# Surrogate-model predictions for known or invented materials

With ML-r2SCAN, we obtain for CaLaTcN4 in P21/m an estimated energy band gap of 2.11 eV.
With ML-r2SCAN+rVV10, we obtain for amorphous HfO2-Y2O3 (molar ratio 98.5:1.5) (remark: a learned potential made the glass) a ΔE_form of -3.73 eV per atom.
With ML-r2SCANh, we obtain for monoclinic As2O5 in #15 a static dielectric constant ε0 of 11.3.
With ML-PBEsol+U, we obtain for triclinic N7V4 in #2 (remark: without LO-TO splitting) an ω_max(Γ) of 1156 cm-1.
Calculations on orthorhombic AgB3Ca4La3O16V in #43 with ML-r2SCAN (remark: without LO-TO splitting) yield an ω_max(Γ) of 1225 cm-1.
Calculations on triclinic Fe5Li9O18P3 in #1 with ML-r2SCAN+U yield a shear modulus μ of 41.5 GPa.
Calculations on amorphous Si90B10 oxynitride with 11% N with ML-r2SCAN+rVV10 (remark: a learned potential made the glass) yield a mass density (ρ) of 2.25 g/cm^3.
Calculations on Hf62Mg24La14 glass with ML-r2SCAN (remark: a learned potential made the glass) yield a ΔE_form of 0.17 eV per atom.
Calculations on amorphous Si0.63Y0.37O0.57N0.83 with ML-r2SCAN+rVV10 (remark: a learned potential made the glass) yield a mass density (ρ) of 3.89 g/cm^3.
Calculations on monolayer HfS2 on Mo(100) with ML-r2SCAN+rVV10 with HSE06 band edges (remark: this method failed a lab check) yield a Schottky barrier height for electrons of 0.44 eV.
Calculations on BaPt2Se6 in Cmce with ML-r2SCAN yield an ion-clamped dielectric constant (r²SCAN) of 10.0.
Calculations on rhombohedral AgAuPt2Se4 in #155 with ML-HSE06 yield an estimated energy band gap of 0.35 eV.
Calculations on the Sb(0001) [R-3m]/B6As(10-11) [R-3m] interface, coincidence cell 2 with ML-r2SCAN+rVV10 with HSE06 band edges (remark: this method failed a lab check) yield a Schottky barrier height for electrons of 1.44 eV.
With ML-r2SCAN+rVV10 with HSE06 band edges, we obtain for the Ti5Se4(110) [I4/m]/CeO2(111) [Fm-3m] interface (remark: this method failed a lab check) a Schottky barrier height for electrons of 0.75 eV.
Calculations on AgMg(110) on La-ended La2SiO5(010) (X1 oxyorthosilicate structure) with ML-r2SCAN+rVV10 (remark: this method failed a lab check) yield an interface separation energy of 0.93 J m⁻².
Calculations on the Ga0.125Al0.875As/In0.125Al0.625Ga0.25As0.375P0.625 interface (substrate: In0.5Al0.5P(110)) with ML-HSE06 + spin-orbit coupling (remark: this method failed a lab check) yield a conduction band offset Ec(In0.125Al0.625Ga0.25As0.375P0.625) − Ec(Al0.875Ga0.125As) of -0.03 eV.
Calculations on Ta3Ti on amorphous ZrO2 with 4.5 O/nm² between them with ML-r2SCAN (remark: a learned potential made the glass) yield a rigid work of separation of 3.63 J m⁻².
Calculations on 1L PbI2/Pd(111) with ML-r2SCAN+rVV10 yield an unrelaxed W_sep of 1.11 J m⁻².
With ML-r2SCAN+rVV10, we obtain for amorphous ZnO-WO3-SiO2 (molar ratio 63:25:12) (remark: a learned potential made the glass) a ΔE_form of -2.03 eV per atom.
Calculations on triclinic O10Sc4Se6Sr4Zr3 in #2 with ML-r2SCAN (remark: without LO-TO splitting) yield an ω_max(Γ) of 732 cm-1.
Calculations on S on P's site in LaSiP3 in P21/c with ML-HSE06 (remark: further charges may be stable) yield a (0/+) donor level above the valence band of 1.25 eV.
Calculations on amorphous Se55Te36Ag9 with ML-r2SCAN with HSE06's shift (remark: a learned potential made the glass; this method failed a lab check) yield an estimated Tauc gap energy ET of 0.58 eV.
Calculations on InN(10-10) [P63mc]/C(111) [Fd-3m] with ML-r2SCAN+rVV10 (remark: this method failed a lab check) yield a work of separation per unit area of 3.23 J m⁻².
With ML-r2SCAN, we obtain for monoclinic Br2O6Sr in #15 (300 K) a κ_lat without phonon-isotope scattering of 1.38 W/m-K.
Calculations on orthorhombic B8HfTa in #25 with ML-r2SCAN yield a room-temperature resistivity of 17.6 μΩ·cm.
With ML-RPBE, we obtain for the trigonal Eu3H(0001) surface in #164 a DFT (RPBE) adsorption energy for C* of 2.56 eV.
Calculations on Si vacancy in Cd2SnSiP4 in I-4 with ML-r2SCAN with HSE06 band edges (remark: further charges may be stable) yield a (0/+) donor level above the valence band of 0.39 eV.
With ML-r2SCAN+rVV10, we obtain for orthorhombic Ba5Cd2FSb5 in #63 an E_f of -1.45 eV per atom.
Calculations on amorphous C43B42In15 at 2.527 g/cm³ with ML-r2SCAN (remark: a learned potential made the glass) yield a static relative permittivity εr of 15.8.
Calculations on 1L TiS3/Cu(100) with ML-r2SCAN+rVV10 yield an unrelaxed W_sep of 1.55 J m⁻².
With ML-r2SCAN, we obtain for the tetragonal Mn2S4V(110) surface in #91 a hydrogen adsorption energy calculated with the r²SCAN functional of 0.04 eV.
Calculations on P4mm BaTiO3(100) on Pa-3 MgTe2(100) with ML-r2SCAN+rVV10 (remark: this method failed a lab check) yield a work of separation per unit area of 0.53 J m⁻².